Machine-learning estimates for possibly hypothetical materials (not calculations).

Task: estimate the ML-HSE06 + spin-orbit coupling result for the GaAs/In<sub>0.3125</sub>Al<sub>0.25</sub>Ga<sub>0.4375</sub>As<sub>0.25</sub>P<sub>0.75</sub> heterojunction, (001) orientation, at the in-plane lattice constant of AlAs<sub>0.6875</sub>P<sub>0.3125</sub> (remark: this method failed a lab check).
Answer: electron barrier from the first layer into the second 0.2 eV

Task: estimate the ML-r2SCAN result for the ScZn/ZrO<sub>2</sub> interface, with 4.5 O/nm² at the interface (remark: a learned potential made the glass; this method failed a lab check).
Answer: effective work function 3.6 eV

Task: estimate the ML-r2SCAN result for the interface between IrSn<sub>2</sub> and InAlAs<sub>2</sub>(110).
Answer: interface energy 0.9 J/m²

Task: estimate the ML-r2SCAN result for the In<sub>2</sub>Ba<sub>3</sub> (11-23) surface (R-3).
Answer: work function 2.5 eV

Task: estimate the ML-HSE06 + spin-orbit coupling result for AlAs0.4375Sb0.5625/ZnS0.25Te0.75 on InP(110) (remark: this method failed a lab check).
Answer: hole barrier from the first layer into the second 0.4 eV

Q: What does ML-r2SCAN give for MgLa<sub>6</sub>Si<sub>2</sub> (Immm)?
A: The plasma frequency is 1.5 eV.

Task: estimate the ML-r2SCAN result for the Co<sub>3</sub>Ga/SiO<sub>2</sub> interface (remark: a learned potential made the glass).
Answer: unrelaxed work of separation 0.4 J/m²

Q: What does ML-r2SCAN give for CuPdBa (Imma)?
A: The mean linear thermal expansion at 300 K is 18 ppm/K.

Q: What does ML-r²SCAN+U give for V<sub>3</sub>Tl<sub>2</sub>KF<sub>12</sub> (R-3m)?
A: The formation energy is -2.9 eV per atom.

Task: estimate the ML-r2SCAN result for the TiAlMgN<sub>3</sub> (001) surface (P2<sub>1</sub>).
Answer: ionization energy 5.0 eV

Q: What does an ML model of the study of a defect (r²SCAN, against HSE06's band edges, with one trapped carrier's self-interaction removed) give for Li<sub>Mg</sub> in AlZn<sub>6</sub>Mg<sub>8</sub>CuTe<sub>16</sub> (I-42m) (remark: further charges may be stable)?
A: The defect's formation energy in mid-gap, under the growth that favours it is 0.0 eV.

Q: What does ML-r2SCAN give for the Lu<sub>3</sub>Ir/SiO<sub>2</sub> interface (remark: a learned potential made the glass; this method failed a lab check)?
A: The effective work function is 3.2 eV.

Q: What does ML-r2SCAN give for S in Co at 900 K?
A: The free energy of segregation to grain boundaries is -1.0 eV.

Task: estimate the ML model of a dielectric-dependent hybrid + spin-orbit coupling result for the NaSbO<sub>3</sub>/CaZr<sub>0.5</sub>Ti<sub>0.5</sub>O<sub>3</sub> heterojunction, (001) orientation, at the in-plane lattice constant of NaNbO<sub>3</sub> (remark: this method failed a lab check).
Answer: electron barrier from the first layer into the second 2.1 eV

Task: estimate the ML-r²SCAN+rVV10 result for the CoAl(110)/MgTiO<sub>3</sub>(0001) interface (remark: this method failed a lab check).
Answer: work of separation 0.8 J/m²

Q: What does an ML model of a dielectric-dependent hybrid + spin-orbit coupling give for the β-Ga<sub>2</sub>O<sub>3</sub>/β-Al<sub>1.5</sub>Ga<sub>0.5</sub>O<sub>3</sub> heterojunction, (010) orientation, at the in-plane lattice constant of β-Al<sub>0.25</sub>In<sub>0.25</sub>Ga<sub>1.5</sub>O<sub>3</sub> (remark: this method failed a lab check)?
A: The electron barrier from the first layer into the second is 1.4 eV.

Q: What does ML-r2SCAN give for a solid solution of yttrium in nickel at a temperature of 400 K?
A: The free energy of segregation to grain boundaries is -1.7 eV.

Q: What does ML-r2SCAN give for GeAs<sub>2</sub>Se<sub>5</sub> (P1)?
A: The electronic permittivity by r2SCAN is 6.8.

Task: estimate the ML-r²SCAN with HSE06 band edges result for H<sub>i</sub> in zinc selenate (Cmcm) (remark: further charges may be stable).
Answer: transition level above valence band (+1/0) 3.2 eV

Q: What does ML-r²SCAN+rVV10 with HSE06 band edges give for monolayer SnS contacted by Zn(10-10) (remark: this method failed a lab check)?
A: The electron barrier is 0.9 eV.

Task: estimate the ML-HSE06, on the structure from r²SCAN result for SrSeSO<sub>5</sub> (P-1).
Answer: electronic permittivity 2.8

Q: What does ML-HSE06 give for OsCs<sub>3</sub>O<sub>6</sub> (P6<sub>3</sub>/mmc)?
A: The estimated band gap is 2.2 eV.

Task: estimate the ML-RPBE result for the Hg<sub>7</sub>FeAs<sub>8</sub>P<sub>8</sub> (104) surface (P1).
Answer: adsorption energy of OH by RPBE 0.0 eV

Q: What does ML-r2SCAN give for the crystalline Zr<sub>3</sub>TiN<sub>4</sub>/Al<sub>2</sub>O<sub>3</sub> interface, with 2 O/nm² at the interface (remark: a learned potential made the glass)?
A: The unrelaxed work of separation is 3.3 J/m².